Estimates for ideal, clean interfaces

* film of Fm-3m NiSi2(111) on C2/m Y2Si2O7(110): ML-estimated r2SCAN+rVV10 (remark: this method failed a lab check: work of separation) work of separation (WoS) 0.97 J/m^2
* P6/mmm YSi2(10-10) on R-3m Ba2NF(0001): ML-estimated r2SCAN+rVV10 (remark: this method failed a lab check: work of separation) work of separation (WoS) 0.96 J/m^2
* film of P63/mmc V2AlC(0001) on Pm-3m YZn(100): ML-estimated r2SCAN+rVV10 work of separation (WoS) 3.72 J/m^2
* Fm-3m LuS(100) on Im-3m Nb(100): ML-estimated r2SCAN+rVV10 work of separation (WoS) 2.19 J/m^2
* film of Fm-3m NaI(100) on 6H SiC(0001)B: ML-estimated r2SCAN+rVV10 work of separation (WoS) 0.65 J/m^2
* film of P21/c Pt5Se4(001) on Pnma La2TiO5(100): ML-estimated r2SCAN+rVV10 (remark: this method failed a lab check: work of separation) work of separation (WoS) 0.92 J/m^2
* film of Pm-3m FeCo(110) on Fm-3m RbF(100): ML-estimated r2SCAN+rVV10 (remark: this method failed a lab check: work of separation) work of separation (WoS) 0.34 J/m^2
* film of Fm-3m ThN(100) on Cmce BaSiN2(010): ML-estimated r2SCAN+rVV10 (remark: this method failed a lab check: work of separation) work of separation (WoS) 0.61 J/m^2
* film of R-3m RbLaS2(10-11) on P4/nmm TmOI(001): ML-estimated r2SCAN+rVV10 work of separation (WoS) 0.17 J/m^2
* film of Fm-3m LaH2(111) on Fd-3m YRh2(111): ML-estimated r2SCAN+rVV10 work of separation (WoS) 2.18 J/m^2
* film of P63/mmc Nb2GaC(0001) on Pm-3m TmTl(110): ML-estimated r2SCAN+rVV10 work of separation (WoS) 3.18 J/m^2
* film of P-31c Ti3O(0001) on I4/mmm ZrH2(101): ML-estimated r2SCAN+rVV10 work of separation (WoS) 3.15 J/m^2
* P63/mmc Ti3Al(10-10) on P63/mmc SrAgP(10-14): ML-estimated r2SCAN+rVV10 (remark: this method failed a lab check: work of separation) work of separation (WoS) 2.15 J/m^2
* film of Fm-3m NaI(110) on F-43m ZnS(110): ML-estimated r2SCAN+rVV10 work of separation (WoS) 0.36 J/m^2
* I4/m Ti5Se4(100) on F-43m BeS(110): ML-estimated r2SCAN+rVV10 (remark: this method failed a lab check: work of separation) work of separation (WoS) 0.84 J/m^2
* film of I4/mcm Co2B(110) on P63/mmc Tm(0001): ML-estimated r2SCAN+rVV10 work of separation (WoS) 4.49 J/m^2
* P6/mmm ThIr5(10-10) on I4/m Nb5Se4(100): ML-estimated r2SCAN+rVV10 work of separation (WoS) 1.86 J/m^2
* film of P6/mmm HfB2(0001) on Im-3m Mo(110): ML-estimated r2SCAN+rVV10 work of separation (WoS) 5.49 J/m^2
* P6/mmm ScB2(10-11) on Pnma LaGaO3(100): ML-estimated r2SCAN+rVV10 (remark: this method failed a lab check: work of separation) work of separation (WoS) 2.3 J/m^2
* P6/mmm YCo5(10-10) on P4/mbm Mo3B2(100): ML-estimated r2SCAN+rVV10 work of separation (WoS) 5.19 J/m^2
* film of Im-3m Mo(110) on P63/mmc NbSe2(0001): ML-estimated r2SCAN+rVV10 work of separation (WoS) 2.34 J/m^2
* film of P42/mnm RuO2(100) on Fm-3m TiN(100): ML-estimated r2SCAN+rVV10 work of separation (WoS) 2.67 J/m^2
* film of P213 CoSi(100) on P42/mnm IrO2(110): ML-estimated r2SCAN+rVV10 work of separation (WoS) 2.74 J/m^2
* film of I4/mmm Y2BiO2(001) on Fd-3m YRh2(100): ML-estimated r2SCAN+rVV10 work of separation (WoS) 2.81 J/m^2
* film of Pnma TlAgTe(001) on R-3 MgPdF6(0001): ML-estimated r2SCAN+rVV10 work of separation (WoS) 1.13 J/m^2
* Tl(0001)–TaN(10−10) (tungsten carbide type) interface: ML-estimated r2SCAN+rVV10 (remark: this method has passed no lab check, and failed one on pairs that react) interfacial cleavage energy 1.03 J/m^2
* film of Fm-3m PbS(110) on Fd-3m Gd2Ti2O7(110): ML-estimated r2SCAN+rVV10 work of separation (WoS) 0.54 J/m^2
* film of P42/mnm RuO2(110) on C2/m Ga4GeO8(001): ML-estimated r2SCAN+rVV10 (remark: this method failed a lab check: work of separation) work of separation (WoS) 2.39 J/m^2
* film of R-3m Bi(01-12) on Fm-3m NaBr(100): ML-estimated r2SCAN+rVV10 (remark: this method failed a lab check: work of separation) work of separation (WoS) 0.2 J/m^2
* film of Fm-3m LaS(100) on F-43m ZnS(110): ML-estimated r2SCAN+rVV10 (remark: this method failed a lab check: work of separation) work of separation (WoS) 0.76 J/m^2
* Fm-3m NbN(100) on Pm-3m SrZrO3(100): ML-estimated r2SCAN+rVV10 (remark: this method failed a lab check: work of separation) work of separation (WoS) 1.33 J/m^2
* film of Pm-3m RuAl(110) on R-3 BiI3(01-12): ML-estimated r2SCAN+rVV10 (remark: this method failed a lab check: work of separation) work of separation (WoS) 1.32 J/m^2